Note: every value here is a machine-learned estimate of the named method's result; none was calculated or measured. Some random noise has been added.

The ML-predicted r2SCAN data give the energy of segregation (dopant at the optimal interface site minus dopant in the semiconductor) for Ga on a host lattice site placed at the ErSi-on-Si(110) interface (remark: an idealized interface) as -0.6 eV.
We report the ML-predicted r2SCAN interface segregation energy (referenced to the dopant inside the semiconductor, negative if the best interface site attracts it) for the Al-on-Ge substitution at the interface between Mo (bcc) and Ge(110) (remark: an idealized interface) as -1.0 eV.
Evaluating the dopant segregation energy (best interface site relative to the semiconductor interior, negative if the interface is preferred) for the C_i defect at an interface site in the Sn/Si(110) stack (remark: an idealized interface) with ML-predicted r2SCAN gives -1.60 eV.
ML-predicted HSE06 puts the pairwise binding energy for a defect pair in Ge with the S-on-Ge substitution next to a substitutional Li atom (remark: all defects neutral) at 2.6 eV.
In the case of an interface between IrGe (MnP type) and SiGe(110) containing substitutional P (remark: an idealized interface), the dopant segregation energy from ML-predicted r2SCAN is -1.3 eV.
Within ML-predicted HSE06, the interstitial trapping energy for a vacancy decorated with four Te on adjacent substitutional sites in Si (Fd-3m) after capturing an interstitial Zn atom (remark: all defects neutral) comes to 0.19 eV.
ML-predicted HSE06 predicts the pairwise binding energy for the nearest-neighbour configuration of the Te_Si substitutional defect and one Ge atom in place of a host Si atom in silicon (remark: all defects neutral) to be about 0.28 eV.
The short answer is that the ML-predicted r2SCAN best-site segregation energy (interface minus semiconductor interior) for the PdGa5 (relaxed from COD 1522867)/Si(110) interface with a single O interstitial (remark: an idealized interface) is -0.2 eV.
If you need the relaxed work of separation (impurity left on the energetically preferred surface) for the Ce(111)/C54-type TiSi2(111) junction incorporating a sheet density of 1.3e15 C atoms per cm² (remark: not checked against measurements), ML-predicted r2SCAN gives 1.30 J/m².
The dopant segregation energy (best interface site relative to the semiconductor interior, negative if the interface is preferred) that ML-predicted r2SCAN assigns to the Ti interstitial at the Ge(001) face beneath a layer of VNi2 (remark: an idealized interface) is -2.05 eV.
When a complex of As occupying one N site and a single Mn atom replacing Si at nearest-neighbour separation in β-Si3N4 (remark: all defects neutral) is treated with ML-predicted HSE06, the defect-pair binding energy is 1.9 eV.
For reference, the ML-predicted HSE06 vacancy-dopant cluster binding energy (amount by which the neutral cluster lies below all its isolated neutral parts) for the SN3V complex in silicon is 10.5 eV.
Note on TiAl(101) bonded to CaZrO3(001) (orthorhombic perovskite structure) with N at a dose of 1.3e15 cm^-2 in between (remark: this method failed a lab check: a work of adhesion's change between two substrates): film-substrate work of separation (including relaxation, with the impurity remaining on the surface where it is more stable) with ML-predicted r2SCAN+rVV10 is about 1.7 J/m².
